# A fitted model's guesses for real and hypothetical materials (not simulated directly)

compound, symmetry, system, functional, remark, result
GaF3, Cmcm, -, ML-GW (G₀W₀@r2SCAN), -, predicted Eg 10.36 eV
O8Sn3Zn2, P63mc, "neutral oxygen vacancy defect (v_O), O-rich", ML-HSE06, -, formation energy 3.85 eV
"aluminum arsenide/Al0.625Ga0.375As0.5625Sb0.4375 heterostructure, (001) orientation, at the in-plane lattice constant of InP", -, -, ML-HSE06 + SOC, this method failed a lab check, valence band discontinuity ΔEv (positive if higher in AlAs) -0.51 eV
"titanium(10-10) [P63/mmc]/lanthanum oxytelluride (103) [I4/mmm], coincidence cell 2", -, -, ML-r2SCAN+rVV10 with HSE06 band edges, this method failed a lab check, electron injection barrier 0.67 eV
cobalt disilicide on a zinc oxide (0001) substrate, -, -, ML-r2SCAN, -, interfacial energy σ -1.31 J/m^2
SbAl in contact with a-HfO2, -, -, ML-r2SCAN, a learned potential made the glass; this method failed a lab check, effective metal work function 3.54 eV
bilayer CuSe, -, -, ML-r2SCAN+rVV10, this method failed a lab check, work of adhesion (Wad) 0.374 J/m^2
InMgS4Sn, I-4, -, ML-HSE06, -, predicted Eg 0.18 eV
"Al0.25In0.75P/In0.5Ga0.5As0.25P0.75 heterostructure, (001) orientation, at the in-plane lattice constant of InP", -, -, ML-HSE06 + SOC, this method failed a lab check, conduction band discontinuity ΔEc (positive if higher in In0.5Ga0.5As0.25P0.75) -0.26 eV
stack with a mixed oxide of actinium (50%) and yttrium (50%) between amorphous SiO2 and amorphous HfO2, -, -, ML-r2SCAN, a learned potential made the glass; this method failed a lab check; the HfO2 is largely crystalline, shift in threshold voltage -0.518 V
a-AlGaO3 on gallium arsenide, -, -, ML-r2SCAN with hybrid band edges, a learned potential made the glass; this method failed a lab check, conduction-edge offset (AlGaO3 relative to GaAs) 0.78 eV
Pb2HoAl3O8, Pn-3m, -, ML-r2SCAN, -, CBM effective mass 0.75 m_0
Ga12La8Rh7S7, Im-3m, -, ML-r2SCAN, -, predicted Eg 0.00 eV
Hf2Te(001) [C2/m] deposited on LaRu2(100) [Fd-3m], -, -, ML-r2SCAN+rVV10, this method failed a lab check, ideal work of separation (W_sep) 2.38 J/m^2
Nb4N5 on GaAs(001), -, -, ML-r2SCAN, -, interfacial energy σ 1.60 J/m^2
MgCdZnAs2, Pnc2, -, ML-r2SCAN, -, bulk modulus B 60 GPa
Na2BiSbSe4, C2, temperature: 300, ML-r2SCAN+rVV10, -, "lattice contribution to the thermal conductivity at room temperature (directional average, single isotope per element, r2SCAN + BTE) 0.89 W/m·K"
iodine trioxide, P21, "nitrogen replacing oxygen (N_O), under the most favorable growth conditions for the defect", ML-r2SCAN with HSE06 band edges, further charges may be stable, energy of defect formation with the Fermi level at the gap centre 4.47 eV
CuMgSc, Pmma, -, ML-r2SCAN, -, predicted Eg 0.00 eV
VCr on amorphous ZrO2, -, -, ML-r2SCAN, a learned potential made the glass; this method failed a lab check, effective metal work function 3.96 eV
AuRbTe, P63/mmc, -, ML-r2SCAN+rVV10, -, shear modulus μ 17.0 GPa
Y2BiO2(103) [I4/mmm] deposited on titanium digermanide (001) [Fddd], -, -, ML-r2SCAN+rVV10, this method failed a lab check, ideal work of separation (W_sep) 1.40 J/m^2
Ir4PbW, I4/mmm, -, ML-r2SCAN, -, ΔEf -0.14 eV atom⁻¹
F4GeZn, Cmc21, -, ML-r2SCAN, without LO-TO splitting, top zone-centre optical mode 544 cm⁻¹
BeO3Zn2, Imm2, "nitrogen replacing oxygen (N_O), under the most favorable growth conditions for the defect", ML-r2SCAN with HSE06 band edges, further charges may be stable, energy of defect formation with the Fermi level at the gap centre 2.41 eV
a-Ta0.7Ho0.3O2.2 on SiGe, -, -, ML-r2SCAN with hybrid band edges, a learned potential made the glass; this method failed a lab check; 4f levels left out, conduction-edge offset (Ta0.7Ho0.3O2.2 relative to SiGe) 1.33 eV
MgPd3Y3Zn2, Amm2, -, ML-r2SCAN, -, shear modulus μ 25.7 GPa
germanium(IV) selenide, Fdd2, indium replacing germanium (In_Ge), ML-r2SCAN+rVV10 with HSE06 band edges, further charges may be stable, charge-state transition level (0/-1) referenced to the VBM 0.73 eV
CoGe3Ni7Sb4, P4/nmm, -, ML-r2SCAN, -, bulk modulus B 131 GPa
elemental lead, I41/amd, In as a dilute alloying solute, ML-r2SCAN, -, E_sol relative to the pure solute element 0.08 eV
amorphous Si73Ca20Al7 oxide, -, -, ML-r2SCAN+rVV10, a learned potential made the glass, formation energy per atom (E_form) -3.07 eV atom⁻¹
C34H28N6O2, P4/mmm, -, ML-r2SCAN+rVV10, without LO-TO splitting, top zone-centre optical mode 3378 cm⁻¹